Ga4Gd2Se9 in P2_1/m, No. 11 / an ML model of a calculation of effective masses (r²SCAN on HSE06+D3's structure, without spin-orbit coupling) / mean hole effective mass mh*: 1.02 mₑ